Estimated by a model fitted to DFT

According to ML-estimated r2SCAN+rVV10, the Ni(111)/fluorite-type CeO₂(111) interface (remark: this method failed a lab check: a work of adhesion's change between two substrates) has a work of interfacial separation per unit area of 1.9 J/m².

At the ML-estimated r2SCAN+rVV10 level, the Mg(0001)/GeO₂(100) (rutile type) interface (remark: this method failed a lab check: a work of adhesion's change between two substrates) shows a work of interfacial separation per unit area of 2.1 J/m².

According to ML-estimated r2SCAN+rVV10, Fm-3m LiI(110) on F-43m LiAlGe(110) has an interface separation energy of 0.7 J/m².

According to ML-estimated r2SCAN+rVV10, Mg(101̄0) [P6₃/mmc] covered by PtAl(110) [P2₁3] has an interface separation energy of 2.8 J/m².

At the ML-estimated r2SCAN+rVV10 level, P63mc InN(11-20) on P63/mmc YCuO2(11-20) shows an interface separation energy of 1.5 J/m².

According to ML-estimated r2SCAN+rVV10, P63/mmc BN(0001) on F-43m CuI(111)A has an interface separation energy of 0.2 J/m².

At the ML-estimated r2SCAN+rVV10 level, Cs₂TeBr₆(111) [Fm3̄m] covered by Be(101̄0) [P6₃/mmc] (remark: this method failed a lab check: work of separation) shows an interface separation energy of 0.6 J/m².

According to ML-estimated r2SCAN+rVV10, MoP(101̄1) [P6̄m2] covered by NdS(100) [Fm3̄m] has an interface separation energy of 2.2 J/m².

At the ML-estimated r2SCAN+rVV10 level, the Y(0001)/B-terminated aluminium diboride-type MgB₂(0001) interface (remark: this method has passed no lab check, and failed one on pairs that react) shows a work of interfacial separation per unit area of 5 J/m².

At the ML-estimated r2SCAN+rVV10 level, ZnSnP₂(100) [I4̄2d] covered by Ag(100) [Fm3̄m] (remark: this method failed a lab check: work of separation) shows an interface separation energy of 1.2 J/m².

According to ML-estimated r2SCAN+rVV10, RbErO₂(0001) [R3̄m] covered by ZrO₂(111) [Fm3̄m] has an interface separation energy of 0.3 J/m².

At the ML-estimated r2SCAN+rVV10 level, GaGeTe(0001) [R3̄m] covered by LiC(011) [Immm] shows an interface separation energy of 0.3 J/m².

At the ML-estimated r2SCAN+rVV10 level, NbSb₂(101̄) [C2/m] covered by ZrRh₃(111) [Pm3̄m] shows an interface separation energy of 2.6 J/m².

At the ML-estimated r2SCAN+rVV10 level, C2/m Pt3Si(11-1) on P6/mmm NbB2(11-20) shows an interface separation energy of 4 J/m².

According to ML-estimated r2SCAN+rVV10, CaIr₂P₂(101̄0) [P3₂21] covered by V₃Sb(100) [Pm3̄n] (remark: this method failed a lab check: work of separation) has an interface separation energy of 2.9 J/m².

At the ML-estimated r2SCAN+rVV10 level, P63/mmc LaSeF(0001) on P63mc CdSe(0001)A shows an interface separation energy of 0.8 J/m².